Machine-learning estimates for real and hypothetical materials (not first-principles results)

| crystal | symmetry | functional | result |
|---|---|---|---|
| PrPd3S4 | Pm-3n | ML-r2SCAN+D3 | V/N 19.1 Å³/atom |
| monoclinic Li4Lu2Zn2Ge2Se3S8 | C2/c | ML-DFT (r2SCAN) | r2SCAN band gap without spin-orbit coupling 2.22 eV |
| Ruddlesden–Popper potassium tetrafluoronickelate | - | ML-DFT (r2SCAN) | maximum ωLO(Γ) 504 cm-1 |
| monoclinic ordered Mg0.8Zn0.2Se | P21 | ML-DD-r2SCANH with spin-orbit coupling | DD-r²SCANH direct–fundamental gap difference Eg,dir − Eg 0.000 eV |